Surrogate-model predictions

Calculations on Ir(001) on GaN(101̄0) (wurtzite type) with ML-r2SCAN+rVV10 (remark: this method failed its lab check) yield a work of separation of 3.02 J m⁻².
With ML-r2SCAN+rVV10, we obtain for Pt₂B(0001) covered by LaRh₂(111) a work of separation of 3.31 J m⁻².
With ML-r2SCAN+rVV10, we obtain for RuO₂(110) covered by PtGe₂(110) a work of separation of 1.71 J m⁻².
With ML-r2SCAN+rVV10, we obtain for BiInO₃(010) covered by cubic CsPbBr₃(110) a work of separation of 0.69 J m⁻².
With ML-r2SCAN+rVV10, we obtain for CdAs₂(110) covered by Mg(0001) (remark: this method failed a lab check: work of separation) a work of separation of 0.93 J m⁻².
With ML-r2SCAN+rVV10, we obtain for Cmce Ga(111) on P42/ncm AuBr(001) (remark: this method failed a lab check: work of separation) a work of separation of 0.39 J m⁻².
With ML-r2SCAN+rVV10, we obtain for ThRh₃(100) covered by TaRu(111) a work of separation of 5.85 J m⁻².
Calculations on Fm-3m Th(111) on P-6m2 NbN(10-12) with ML-r2SCAN+rVV10 yield a work of separation of 4.05 J m⁻².
Calculations on Fe(110) on Mo₂B(101) (CuAl2 type) with ML-r2SCAN+rVV10 (remark: this method has passed no lab check, and failed one on pairs that react) yield a work of separation of 4.69 J m⁻².
Calculations on Bi₂MgO₆(101) covered by tetragonal MoO₂(101) with ML-r2SCAN+rVV10 (remark: this method failed a lab check: work of separation) yield a work of separation of 3.98 J m⁻².
Calculations on Fm-3m TiC(100) on P-3m1 Sb2Te(0001) with ML-r2SCAN+rVV10 yield a work of separation of 0.67 J m⁻².
With ML-r2SCAN+rVV10, we obtain for Fd-3m YIr2(100) on P63/mmc PtSn(10-10) a work of separation of 3.09 J m⁻².
With ML-r2SCAN+rVV10, we obtain for AgScSe₂(101̄4) covered by LuMg(110) (remark: this method failed a lab check: work of separation) a work of separation of 2.08 J m⁻².
With ML-r2SCAN+rVV10, we obtain for YB₆(111) covered by Ti(0001) a work of separation of 4.42 J m⁻².
With ML-r2SCAN+rVV10, we obtain for Ba(110) on NaCl(110) (rock salt type) (remark: this method failed a lab check: a work of adhesion's change between two substrates) a work of separation of 0.48 J m⁻².
Calculations on Zr(0001) covered by Mo₂B(101) with ML-r2SCAN+rVV10 yield a work of separation of 4.83 J m⁻².
Calculations on FePt(001) covered by LaS(100) with ML-r2SCAN+rVV10 yield a work of separation of 1.79 J m⁻².
Calculations on LaPt₂(110) covered by Hf₃AlN(001) with ML-r2SCAN+rVV10 yield a work of separation of 3.37 J m⁻².
Calculations on Hf₂Si(001) covered by RuO₂(100) with ML-r2SCAN+rVV10 yield a work of separation of 5.46 J m⁻².
Calculations on Na₂PtO₂(011) covered by rhombohedral Al₂O₃(011̄2) with ML-r2SCAN+rVV10 yield a work of separation of 0.67 J m⁻².
With ML-r2SCAN+rVV10, we obtain for Pt(100) covered by IrGe₄(101̄0) a work of separation of 3.78 J m⁻².
Calculations on CuPd(110) on BaSO4(100) (baryte structure) with ML-r2SCAN+rVV10 (remark: this method failed a lab check: a work of adhesion's change between two substrates) yield a work of separation of 0.64 J m⁻².
With ML-r2SCAN+rVV10, we obtain for Pbcn MgNb2O6(010) on P3221 SiO2(10-11) a work of separation of 2.41 J m⁻².
Calculations on ZrTe₃(001) covered by Ti₈Se₃(001) with ML-r2SCAN+rVV10 yield a work of separation of 1.81 J m⁻².
With ML-r2SCAN+rVV10, we obtain for NiAs(101̄1) covered by ZrRu(100) a work of separation of 3.77 J m⁻².
Calculations on Pnma CaZrO3(001) on Pm-3m KZnF3(110) with ML-r2SCAN+rVV10 yield a work of separation of 2.15 J m⁻².
With ML-r2SCAN+rVV10, we obtain for LiPd(101̄0) covered by VTc(111) a work of separation of 3.55 J m⁻².
With ML-r2SCAN+rVV10, we obtain for P42/mnm IrO2(100) on Pm-3m TmAu(110) a work of separation of 4.14 J m⁻².
Calculations on Pm-3m TiTc(110) on I4/mmm WSi2(001) with ML-r2SCAN+rVV10 yield a work of separation of 4.82 J m⁻².
With ML-r2SCAN+rVV10, we obtain for Ti(0001) on ZrO₂(110) (polar orthorhombic hafnia structure) (remark: this method failed a lab check: a work of adhesion's change between two substrates) a work of separation of 2.65 J m⁻².
With ML-r2SCAN+rVV10, we obtain for Pr(0001) covered by ThIr₅(101̄0) a work of separation of 4.1 J m⁻².
Calculations on K(100) covered by AcH₂(111) with ML-r2SCAN+rVV10 yield a work of separation of 0.36 J m⁻².